Estimated by a model fitted to DFT

1. cubic BAs in F-43m, Ta at a site normally held by B and Nb substituting for B on neighbouring sites: ML-predicted HSE06 binding energy (positive if they attract) (Fermi level at mid-gap) 0.29 eV